Machine-learning estimates, not calculations

Task: estimate the ML-r2SCAN+rVV10 result for the PrPt2(110)/V3S(110) interface.
Answer: work of separation 2.99 J m⁻²

Task: estimate the ML-r2SCAN+rVV10 result for Cmcm V2B3(010) on P6/mmm NdGa2(10-12).
Answer: work of separation 3.47 J m⁻²